Estimates, from a fitted model

Columns: ML-estimated band gap [electron-volts]; ML-estimated room-temperature thermal conductivity [W/(m K)]
potassium barium telluride (KBaTe) = 0.87 0.88
EuSnBiClO3 = 1.64 1.26
KGeCr3O7 = 2.69 3.74
thallium barium selenide (Tl2Ba3Se4) = 2.18 0.81
PrY3H3Br3O6 = 5.23 1.97
calcium manganese ruthenium oxide (Ca3Mn1.65Ru0.35O7) (Cmc21, no. 36) = 1.18 2.78
rubidium ytterbium zinc sulfide (RbYbZnS3) = 2.59 1.62
GdZnB5O10 = 6.74 5.8
CeCdInTeS3 = 2.08 1.01
calcium strontium bismuth oxide (Ca4.7Sr0.3Bi14O26) = 2.89 1.41
Dy2Mg3As4S16 = 2.34 1.37
Sr2Tl6O11 = 1.91 2.06
barium tin niobium oxide (Ba0.9Sn0.1Nb2O6) = 3.42 1.70
cesium tungsten selenide (Cs2WSe4) = 2.05 0.74
RbTaP2O8 = 4.61 2.77
Zn0.4Cu0.6O = 1.77 4.87